ML estimates for possibly hypothetical materials:

At the ML-r2SCAN level, Al3Hf2Sc2C6 (P63/mmc) shows an unscreened plasma frequency of 3.18 eV. According to ML-r²SCAN, quasi-harmonic to first order, Sb12SiO20 (I23) has a r2SCAN-calculated average linear thermal expansivity at T = 300 K of 16.7 10⁻⁶/K.